Approximate values from a learned model for possibly hypothetical materials (not simulated directly):

| Crystal | Space group | Case | Theory | Result |
|---|---|---|---|---|
| Ca2RuIn | Fm-3m | (111) surface | ML-RPBE | RPBE-calculated oxygen adsorption energy ΔE_O* -1.4 eV |
| Tl2Ge2S5 | P-3m1 | (01-11) surface | ML-RPBE | RPBE-calculated hydrogen adsorption energy ΔE_H* 0.7 eV |
| SrSn(BO<sub>3</sub>)<sub>2</sub> (12-32) surface | No. 148 | - | ML-RPBE | RPBE-calculated chlorine adsorption energy ΔE_Cl* 0.5 eV |
| AgInGeSe4 | I-4 | (211) surface | ML-RPBE | RPBE-calculated hydrogen adsorption energy ΔE_H* 0.3 eV |
| Mo<sub>4</sub>PdAu<sub>3</sub>C<sub>2</sub> (0001) surface | No. 164 | - | ML-BEEF-vdW, on RPBE's structures | O adsorption energy (BEEF-vdW) 2.5 eV |
| Na<sub>3</sub>UTi<sub>2</sub>S<sub>6</sub> (001) surface | No. 12 | - | ML-RPBE | RPBE-calculated hydrogen adsorption energy ΔE_H* 0.3 eV |
| zinc tetraphosphide (ZnP<sub>4</sub>) | No. 92 | (110)-oriented surface | an ML model of the study of adsorption in HSE06 (starting from r²SCAN's structures) | ΔE_O* (HSE06) 0.1 eV |
| Zn<sub>8</sub>Ag<sub>4</sub>Be (100) surface | No. 139 | - | ML-RPBE | RPBE-calculated oxygen adsorption energy ΔE_O* -0.6 eV |
| LaMnFeGeSi (001) surface | No. 129 | - | an ML model of the study of adsorption in HSE06+D4 (starting from r²SCAN's structures) | energy change on oxygen adsorption using the HSE06 hybrid functional with Grimme's D4 dispersion -1.6 eV |
| Mo<sub>3</sub>Cr<sub>3</sub>Pd<sub>2</sub> (10-11) surface | No. 155 | - | ML-RPBE | RPBE-calculated nitrogen adsorption energy ΔE_N* -1.6 eV |
| Pd3H2Se2 | I213 | (111) surface | ML-RPBE | DFT-RPBE OH adsorption energy 0.5 eV |
| HfY<sub>2</sub> (131) surface | No. 63 | - | ML-RPBE | RPBE-calculated hydrogen adsorption energy ΔE_H* -1.0 eV |
| Y<sub>3</sub>Cu<sub>4</sub>Bi<sub>7</sub>Te (01-11) surface | No. 164 | - | an ML model of the study of adsorption in HSE06 (starting from r²SCAN's structures) | energy of adsorption of H<sub>2</sub>O from the Heyd–Scuseria–Ernzerhof (HSE06) functional -0.8 eV |
| Pd<sub>5</sub>Ag<sub>2</sub>Sn (114) surface | No. 139 | - | an ML model of the study of adsorption in HSE06 (starting from r²SCAN+rVV10's structures) | ΔE_O* (HSE06) 1.7 eV |
| CoGa<sub>7</sub>Sb<sub>8</sub> (110) surface | No. 216 | - | ML-RPBE | RPBE-calculated hydrogen adsorption energy ΔE_H* 0.1 eV |
| VGaGe (001) surface | No. 63 | - | ML-RPBE | RPBE-calculated nitrogen adsorption energy ΔE_N* -0.4 eV |
| terbium vanadate (TbVO<sub>4</sub>) | No. 63 | (011)-oriented surface | ML-r²SCAN | r²SCAN ΔE<sub>ads</sub>(F) 1.1 eV |
| La<sub>2</sub>Ni<sub>4</sub>SiP<sub>3</sub> (103) surface | No. 99 | - | ML-r²SCAN | r²SCAN ΔE<sub>ads</sub>(S) -2.1 eV |
| PtCu (10-17) surface | No. 166 | - | ML-r²SCAN | r²SCAN ΔE<sub>ads</sub>(S) -1.8 eV |
| Co<sub>2</sub>Pt (101) surface | No. 139 | - | ML-BEEF-vdW, on RPBE's structures | ΔE_CO* (BEEF-vdW) -1.4 eV |
| CsHg2O2 | P-1 | (010) surface | ML-RPBE | RPBE-calculated hydrogen adsorption energy ΔE_H* 0.0 eV |
| Zn(IO<sub>3</sub>)(OH) | No. 9 | (310)-oriented surface | ML-RPBE | RPBE-calculated sulfur adsorption energy ΔE_S* 0.9 eV |
| GdAc7O12 | C2/c | (011) surface | an ML model of the study of adsorption in HSE06+D4 (starting from r²SCAN's structures) | energy change on oxygen adsorption using the HSE06 hybrid functional with Grimme's D4 dispersion 1.7 eV |
| Pt<sub>3</sub>In<sub>5</sub> (001) surface | No. 63 | - | ML-r²SCAN | DFT-r2SCAN NH<sub>3</sub> adsorption energy -0.7 eV |
| CoNi<sub>8</sub>Si<sub>2</sub> (011) surface | No. 71 | - | ML-RPBE | DFT-RPBE CO adsorption energy -1.7 eV |
| Pd<sub>2</sub>GaTe<sub>3</sub> (210) surface | No. 44 | - | an ML model of the study of adsorption in HSE06+D4 (starting from r²SCAN's structures) | energy change on nitrogen adsorption using the HSE06 hybrid functional with Grimme's D4 dispersion 2.0 eV |
| Rh<sub>4</sub>ZnAl<sub>3</sub> (110) surface | No. 123 | - | an ML model of the study of adsorption in HSE06+D4 (starting from r²SCAN+rVV10's structures) | energy change on oxygen adsorption using the HSE06 hybrid functional with Grimme's D4 dispersion -0.2 eV |
| V<sub>3</sub>Te<sub>2</sub>O<sub>12</sub> (100) surface | No. 60 | - | ML-RPBE | RPBE-calculated nitrogen adsorption energy ΔE_N* 1.8 eV |
| DyMg<sub>7</sub> (001) surface | No. 139 | - | ML-BEEF-vdW, on RPBE's structures | H adsorption energy (BEEF-vdW) -0.2 eV |
| Ba<sub>2</sub>ZnGa<sub>3</sub> (010) surface | No. 8 | - | ML-BEEF-vdW, on RPBE's structures | ΔE_OH* (BEEF-vdW) -1.6 eV |
| VRhGe (001) surface | No. 129 | - | an ML model of the study of adsorption in HSE06 (starting from r²SCAN+rVV10's structures) | energy of adsorption of CO from the Heyd–Scuseria–Ernzerhof (HSE06) functional -1.1 eV |
| ordered GaP<sub>0.5</sub>As<sub>0.5</sub> (102) surface | No. 122 | - | an ML model of the study of adsorption in HSE06+D4 (starting from r²SCAN's structures) | energy change on sulfur adsorption using the HSE06 hybrid functional with Grimme's D4 dispersion -0.2 eV |